Ag2 K1 S3 Sn1 (No. 2) was studied in ML-r2SCAN, where its electronic permittivity by r2SCAN equals 5.91.
Within ML-r2SCAN, amorphous 34.5B2O3·33.6Al2O3·18.5CaO·13.4TiO2 (remark: a learned potential made the glass) is found to have a static dielectric constant of 7.16.
Within ML-r2SCAN, the (110) surface of Rb3TaNb2W3O18 (P-1) (from the bulk band edges) is found to have an ionization potential of 6.79 eV.
Within ML-r2SCAN+rVV10, amorphous Si60N37O3 (mass density 2.881 g cm⁻³) (remark: a learned potential made the glass) is found to have a Young's modulus of 196 GPa.
Within ML-r2SCAN+rVV10, amorphous 58.2MgO·21.2Bi2O3·20.6ZrO2 (remark: a learned potential made the glass) is found to have a formation energy of -2.43 eV/atom.
Mo2CrGa (Ama2) was studied in ML-r2SCAN, where its resistivity at 300 K equals 41.0 μΩ cm.
Within ML-r2SCAN, a Ca1 H3 Li1(211) slab (No. 221) is found to have an ionization potential of 4.93 eV.
amorphous 68In2O3·19P2O5·13Al2O3 was studied in ML-r2SCAN+rVV10 (remark: a learned potential made the glass), where its Young's modulus equals 96 GPa.
Within ML-r2SCAN, La2PoOsO8 (Pmn21) is found to have an electronic permittivity of 5.88.
Within ML-r2SCAN with HSE06's shift, amorphous Ta44Mg41Al15 oxide (remark: a learned potential made the glass; this method failed a lab check) is found to have an estimated Tauc gap of 5.01 eV.
Cl20 I10 Ir3 Y18 (No. 162) was studied in an ML model of an optimally tuned hybrid with spin-orbit coupling, where its estimated band gap equals 1.00 eV.
largely disordered Sr3W/amorphous Al2O3 was studied in ML-r2SCAN (remark: a learned potential made the glass), where its unrelaxed work of separation equals 3.19 J/m².